All values below are estimates from a machine-learned model of what the named method would give, not calculations or measurements. Some random noise has been added.

We consider an overlayer of Bi(0001) on TiSi(210) with an amount of O equivalent to 1.12 ML at the buried interface (remark: not checked against measurements), for which the ML-predicted DFT-r2SCAN interfacial work of separation is 0.3 J/m².
We report the ML-predicted DFT-r2SCAN relaxed interfacial work of separation for NaCl(001) covered first with 1.14 ML of C and then with Sb(0001) (remark: not checked against measurements) as 0.0 J/m².
For reference, the ML-predicted DFT-HSE06 association energy for neutral defects (> 0 is attractive) for interstitial sulfur adjacent to a boron atom occupying a germanium lattice site in zinc-blende Si0.5Ge0.5 (ordered alloy structure) is 1.2 eV.
If ML-predicted DFT-r2SCAN is used for Ag(111) on Ti-terminated Ti5Si3(10-11) with O at 4.9 atoms per nm² where the two meet (remark: not checked against measurements), the resulting relaxed separation work is 1.0 J/m².
For a system consisting of interstitial Hf at the junction of ErSb (rock salt) and Si(110) (remark: an idealized interface), the ML-predicted DFT-r2SCAN best-site segregation energy (interface minus semiconductor interior) is about -2.9 eV.
Going by ML-predicted DFT-HSE06, the association energy (neutral pair from neutral constituents, energy cost of separating the pair) for a selenium–nitrogen defect pair (Se_{O}–N_{O}) in theta-Al2O3 should be 0.20 eV.
When Zn substituting for Si at the boundary between Si(111) and a film of VGe2 (remark: an idealized interface) is treated with ML-predicted DFT-r2SCAN, the interfacial segregation energy (energy at the preferred interface site, taking the semiconductor interior as zero) is -1.9 eV.
Within ML-predicted DFT-HSE06, the pairing energy for neutral defects (positive = bound) for the S–Zr complex (S$_{O}$–Zr$_{i}$) in antiferrodistortive SrTiO$_{3}$ comes to 0.7 eV.
According to ML-predicted r²SCAN+rVV10, the film-substrate work of separation (including relaxation, with the impurity remaining on the surface where it is more stable) for the interface between Cu(001) and VSi-terminated V3Si(001) containing a sheet density of 4.6e14 Cl atoms per cm² (remark: this method has passed no lab check, and failed one on pairs that react) equals 0.84 J/m².
Evaluating the pair binding energy for neutral defects (energy released on pairing) for Te on Ge's site next to interstitial S in diamond-cubic Ge (Fd-3m) with ML-predicted DFT-HSE06 gives about 0.7 eV.
